Estimates for ideal, clean interfaces

ML-estimated r2SCAN+rVV10 run on hexagonal SrPd5(0001)/cubic ZnS(110) interface (remark: this method failed a lab check: work of separation) finished: W_sep = 1.5 J/m^2
ML-estimated r2SCAN+rVV10 run on rhombohedral MoB2(10-14)/tetragonal OsAl2(001) interface (remark: this method failed a lab check: work of separation) finished: W_sep = 3.2 J/m^2
ML-estimated r2SCAN+rVV10 run on cubic YbIn(110)/hexagonal AuSn(0001) interface finished: W_sep = 2.4 J/m^2
ML-estimated r2SCAN+rVV10 run on orthorhombic NbB(010)/tetragonal ZnF2(100) interface (remark: this method failed a lab check: work of separation) finished: W_sep = 2.5 J/m^2
ML-estimated r2SCAN+rVV10 run on R-3m PdCoO2(0001) on Pnma GaO2H(100) (remark: this method failed a lab check: work of separation) finished: W_sep = 1.5 J/m^2
ML-estimated r2SCAN+rVV10 run on cubic InTe(110)/tetragonal Mo5Si3(110) interface finished: W_sep = 2.2 J/m^2
ML-estimated r2SCAN+rVV10 run on Im-3m Ta(100) on I23 Bi12GeO20(100) (remark: this method failed a lab check: work of separation) finished: W_sep = 3.7 J/m^2
ML-estimated r2SCAN+rVV10 run on Cmc21 WP2(010) on P-3m1 La2O3(0001) (remark: this method failed a lab check: work of separation) finished: W_sep = 0.8 J/m^2